Machine-learning estimates, not calculations

{"formula": "cubic BeTe (110) deposited on cubic Lu2Sn2O7 (110)", "xc": "surrogate r2SCAN+rVV10", "work of separation W_sep [J m-2]": 0.8}
{"formula": "Pm-3m ScRh3(100) on P4/nmm Bi2OS2(001)", "xc": "surrogate r2SCAN+rVV10", "remark": "this method failed a lab check: work of separation", "work of separation W_sep [J m-2]": 2.8}